Estimates, from a fitted model

# ML-estimated high-frequency dielectric constant; ML-estimated linear coefficient of thermal expansion [ppm/K]; ML-estimated atomic volume [Å³]; ML-estimated band gap [eV]
In0.1B0.9P: 9, 3.5, 12.94, 1.98
ZnAu2Se4: 12, 14, 22.8, 1.00
Hf0.85P0.15S2: 6.9, 10, 21.8, 2.05
AgGe3As3Se8: 10, 15, 25.2, 1.59
Ga2BN3: 4.8, 4.4, 9.80, 4.18
Ba0.8Sr0.2CrP2O7 (P-1): 2.9, 12, 13.07, 3.12
Sr1.99Ca0.01VO4: 5.0, 12, 13.21, 0.20
Rb4Cd3Cl10: 2.8, 25, 28.4, 5.00
Cd0.9Cu0.1O: 5.2, 11, 13.26, 2.23
Nd6Ti6Ru2O25: 5.1, 8, 12.20, 1.96
Ge3(YO3)4: 3.3, 4.9, 13.75, 5.47
BaN (C2/m): 8, 18, 25.2, 0.54
ZrI4: 5.1, 29, 41.2, 2.38
Co4DyO17P4Sc: 3.1, 7.8, 11.49, 3.84
Nb2VPb3O9: 6.1, 7.9, 13.31, 2.22
NF5: 1.9, 40, 13.42, 7.14